orthorhombic MnSi₄Os₆Pd₂ (space group No. 40) was studied in ML-DFT-r2SCAN, where its formation enthalpy equals -0.3 eV atom⁻¹.

Within ML-r2SCAN+U, monoclinic MgFeSi₂O₆(010) (space group No. 15) (from the bulk band edges) is found to have an ionization potential of 5.4 eV.